Calculated results with some random noise added

compound; symmetry; system; theory; remark; result
monoclinic HfO2; P21/c; Zr on Hf's site next to a vacancy of Hf; approximate hybrid DFT (HSE06); "the host may rearrange around Zr_Hf–v_Hf(0); the host may rearrange around v_Hf(0)"; association energy (> 0 is attractive) for neutral pair from neutral constituents -0.72 eV
In2O3; Ia-3; Hf migration by the interstitial mechanism, bixbyite, charge +4; approximate DFT (r2SCAN); In r2SCAN a form with the displaced host atom further from the guest, or the host further rearranged, lies up to 0.9 eV below the lowest compact form; migration barrier in all three dimensions 2.07 eV
hexagonal lanthana; No. 164; Sr replacing La (Sr(La)); approximate hybrid DFT (HSE06); the host may rearrange around Sr_La(+1); (+1/0) level relative to the valence band maximum 0.65 eV
cubic yttria; -; Ca-Ca pair (Ca(Y)–Ca(Y)); approximate hybrid DFT (HSE06); -; association energy (> 0 is attractive) for Ca(Y)[-1] + Ca(Y)[-1] ⇌ (Ca(Y)–Ca(Y))[-2] -0.5 eV
BAs; F-43m; Mo migration by the interstitial mechanism, zinc-blende, charge +1, unpaired electrons: 1; approximate DFT (r2SCAN); "If the spin changes on the way, to 3 unpaired electrons, the barrier in r2SCAN could be as low as 3.10 eV; If the spin changes on the way, to 3 unpaired electrons, the barrier in HSE06 could be as low as 3.05 eV"; migration barrier in all three dimensions 3.37 eV
zircon-type ZrSiO4; -; Al-vacancy pair (Al(Si)–Va(O)); approximate hybrid DFT (HSE06); -; (0/-1) level relative to the valence band maximum 4.36 eV
B3 aluminum arsenide; -; O-O pair (O(As)–O(As)); approximate hybrid DFT (HSE06); the host may rearrange around O_As–O_As(-2); association energy (> 0 is attractive) for O(As)[-1] + O(As)[-1] ⇌ (O(As)–O(As))[-2] 0.96 eV
CaF2; Fm-3m; interstitial F next to interstitial F; approximate hybrid DFT (HSE06); -; association energy (> 0 is attractive) for F(i)[-1] + F(i)[0] ⇌ (F(i)–F(i))[-1] -0.13 eV
wurtzite gallium(III) nitride; No. 186; Cd-Sc pair (Cd(Ga)–Sc(Ga)); approximate hybrid DFT (HSE06); -; association energy (> 0 is attractive) for Cd(Ga)[-1] + Sc(Ga)[0] ⇌ (Cd(Ga)–Sc(Ga))[-1] -0.33 eV
monoclinic gallium(III) oxide; -; H-O pair (H(i)–O(i)); approximate hybrid DFT (HSE06); -; association energy (> 0 is attractive) for H(i)[+1] + O(i)[+1] ⇌ (H(i)–O(i))[+2] -0.13 eV
theta-aluminum oxide; -; vacancy-H pair (Va(O)–H(i)); approximate hybrid DFT (HSE06); -; association energy (> 0 is attractive) for Va(O)[0] + H(i)[-1] ⇌ (Va(O)–H(i))[-1] -0.2 eV
2H-aluminum nitride; -; vacancy-H pair (Va(Al)–H(i)); approximate hybrid DFT (HSE06); v_Al can rearrange into a lower defect; association energy (> 0 is attractive) for Va(Al)[0] + H(i)[+1] ⇌ (Va(Al)–H(i))[+1] 2.35 eV